Output of a DFT surrogate (not first-principles results):

Crystal; Space group; System; Functional; Remark; Valence band maximum below the vacuum level [eV]
Ca2La3Mg4Mo3N13; C2/c; (110) surface, from the bulk band edges; ML-hybrid DFT (HSE06); -; 4.53
ordered Mg0.5Cd0.5S; Pmn21, #31; (230) surface plane, from the bulk band edges; ML-hybrid DFT (HSE06); -; 6.92
KMnScF6; P-31c, #163; (0001) surface plane, from the bulk band edges; ML-hybrid DFT (HSE06); -; 5.71
MoN2; Fd-3m, #227; (311) surface plane, from the bulk band edges; ML-DFT (r2SCAN); -; 5.60
Tb9Te9P2N; I-4c2, #120; (001) surface plane, from the bulk band edges; ML-DFT (r2SCAN); 4f levels left out; 5.09
Sn2B2O5; P1; (010) surface, from the bulk band edges; ML-hybrid DFT (HSE06); -; 5.83
Be2GeO4; R-3, #148; (10-11) surface plane, from the bulk band edges; ML-DFT (r2SCAN); -; 8.00
RbBaNbS4; Pnma; (100) surface, from the bulk band edges; ML-hybrid DFT (HSE06); -; 5.52
Hf3GaO6; R-3, #148; (31-42) surface plane, from the bulk band edges; ML-DFT (r2SCAN); -; 3.63
orthorhombic BiNbO4; -; (010) surface plane, from the bulk band edges; ML-hybrid DFT (HSE06); -; 5.88
MgAl2O4; I-42d, #122; (110) surface plane, from the bulk band edges; ML-hybrid DFT (HSE06); -; 8.97
Cs2PtP2; Cmcm, #63; (010) surface plane, from the bulk band edges; ML-hybrid DFT (HSE06); -; 1.84
Cu2MnP2O7; P-1, #2; (011) surface plane, from the bulk band edges; ML-r²SCAN+U; -; 5.97
La2S3; Pnma; (101) surface, from the bulk band edges; ML-hybrid DFT (HSE06); -; 5.47
Sr2CaWO6; Fm-3m, #225; (110) surface plane, from the bulk band edges; ML-DFT (r2SCAN); -; 5.86
CrO3; R-3c; (11-23) surface, from the bulk band edges; ML-hybrid DFT (HSE06); -; 9.02